Estimates from a network trained on simulations for known or invented materials.

We ran ML-r2SCAN+U on monoclinic MnSeO4·Mg2O in C2/c and found that its estimated band gap is 2.9 eV. We ran ML-r2SCAN+rVV10 with HSE06 band edges on a SrMg2N2(10-11)/SrBi2O4(100) junction and found that its valence band step from SrBi2O4 to SrMg2N2 is 2.0 eV.